Machine-learning estimates, not calculations

Pmn21 Cu2ZnSiS4(010) on P212121 BaGeO3(001) / ML-estimated r²SCAN+rVV10 / work of separation 0.45 J/m²
I41/amd Zr9S2(001) on Fm-3m KCl(100) / ML-estimated r²SCAN+rVV10 (remark: this method failed a lab check: work of separation) / work of separation 0.6 J/m²
K2PtS2(011) [Immm]/LiI(100) [Fm-3m] interface / ML-estimated r²SCAN+rVV10 / work of separation 0.25 J/m²
ThN(100) [Fm-3m]/Sc2Si2O7(110) [C2/m] interface / ML-estimated r²SCAN+rVV10 (remark: this method failed a lab check: work of separation) / work of separation 1.38 J/m²
ZrSi(111) [Cmcm]/TbTe(100) [Fm-3m] interface / ML-estimated r²SCAN+rVV10 / work of separation 1.24 J/m²
IrGe4(0001) [P3_121]/Cu(110) [Fm-3m] interface / ML-estimated r²SCAN+rVV10 / work of separation 2.61 J/m²
Na4OI2(001) [I4/mmm]/AgAlTe2(101) [I-42d] interface / ML-estimated r²SCAN+rVV10 / work of separation 0.21 J/m²
Pm-3m ZrRu(100) on Pnma PtGe(011) / ML-estimated r²SCAN+rVV10 / work of separation 3.36 J/m²
PtSi(100) [Pnma]/MgGeP2(001) [I-42d] interface / ML-estimated r²SCAN+rVV10 (remark: this method failed a lab check: work of separation) / work of separation 2.09 J/m²
R3m BaTiO3(11-20) on Pnma La2TiO5(001) / ML-estimated r²SCAN+rVV10 / work of separation 1.48 J/m²
LaPt2(111) [Fd-3m]/HfW2(111) [Fd-3m] interface / ML-estimated r²SCAN+rVV10 / work of separation 4.77 J/m²
LiTl(100) [Pm-3m]/NaI(100) [Fm-3m] interface / ML-estimated r²SCAN+rVV10 (remark: this method failed a lab check: work of separation) / work of separation 0.35 J/m²
LaMg(110) [Pm-3m]/La2TiO5(001) [Pnma] interface / ML-estimated r²SCAN+rVV10 (remark: this method failed a lab check: work of separation) / work of separation 1.92 J/m²
CoGa3(111) [P4_2/mnm]/Co(111) [Fm-3m] interface / ML-estimated r²SCAN+rVV10 / work of separation 3.17 J/m²
SiTe2(0001) [P-3m1]/Ta2Si(101) [I4/mcm] interface / ML-estimated r²SCAN+rVV10 / work of separation 2.15 J/m²
Pbca PdSe2(001) on P63/mmc AgAlO2(10-10) / ML-estimated r²SCAN+rVV10 / work of separation 0.42 J/m²
Cr5B3(101) [I4/mcm]/Rh2O3(100) [Pbcn] interface / ML-estimated r²SCAN+rVV10 (remark: this method failed a lab check: work of separation) / work of separation 3.97 J/m²
AgMg(110) on a HfSi(111) (FeB type) substrate / ML-estimated r²SCAN+rVV10 (remark: this method has passed no lab check, and failed one on pairs that react) / work of separation 2.12 J/m²
SrPd2(100) [Fd-3m]/W(111) [Im-3m] interface / ML-estimated r²SCAN+rVV10 / work of separation 3.25 J/m²
Pt3Sn(111) on a Sr2TiO4(001) (K2NiF4 type) substrate / ML-estimated r²SCAN+rVV10 (remark: this method failed a lab check: a work of adhesion's change between two substrates) / work of separation 1.04 J/m²
ZrTe(10-10) [P-6m2]/AgIn5Se8(001) [P-42m] interface / ML-estimated r²SCAN+rVV10 (remark: this method failed a lab check: work of separation) / work of separation 0.3 J/m²
TaN(11-20) [P-6m2]/NdB6(111) [Pm-3m] interface / ML-estimated r²SCAN+rVV10 / work of separation 3.09 J/m²
P63/mmc Ti2AlN(0001) on P4/mmm CuAu(001) / ML-estimated r²SCAN+rVV10 / work of separation 4.36 J/m²
Os(0001) on a Ti-terminated TiB2(0001) (aluminium diboride type) substrate / ML-estimated r²SCAN+rVV10 (remark: this method has passed no lab check, and failed one on pairs that react) / work of separation 6.03 J/m²